Machine-learning estimates for known or invented materials:

When monoclinic W3MnLi4O12 (space group P2) is calculated with ML-r2SCAN+U (remark: without LO-TO splitting), the highest zone-center phonon is 899 cm-1. We ran ML-r2SCAN on monoclinic Al13V (space group C2/m) (remark: without LO-TO splitting) and found that its highest zone-center phonon is 405 cm-1. When BaLa2O4 (space group P21/c) is calculated with ML-r2SCANh (remark: without LO-TO splitting), the highest zone-center phonon is 549 cm-1. When Hf5Sc6Nb9C20 (space group P-6m2) is calculated with ML-r2SCAN (remark: without LO-TO splitting), the highest zone-center phonon is 799 cm-1.